Estimates, from a fitted model

For each compound: ML-estimated heat conductivity [W/(m K)]; ML-estimated formation enthalpy [eV/atom]; ML-estimated characteristic Debye temperature [K]; ML-estimated microhardness [GPa]
Si3NiN4 | 21.3, -1.02, 865, 23.4
Ca0.8Mg0.2H2O2 | 7.1, -2.02, 446, 2.81
LaCaSeO | 13.7, -2.85, 279, 4.29
Nb3Te10Ru | 1.43, -0.39, 183, 2.51
SiNiO3 | 7.1, -2.38, 663, 9.7
RbY(WO4)2 | 2.81, -2.71, 315, 4.37
LaGdS3 | 1.30, -2.39, 281, 2.71
Cu0.45Ag0.5InTe1.7H0.3 | 0.94, -0.24, 167, 1.71